Machine-learning estimates, not calculations

formula, case, functional, remark, result
4H-SiC, Cl_C–S_C, surrogate DFT-HSE06, shallow levels aren't counted, (+/0) charge transition level below the CBM 0.25 eV
Si, "interstitial Cr (Crᵢ) diffusion, q=+3", ML-estimated DFT-HSE06, -, migration barrier 1.26 eV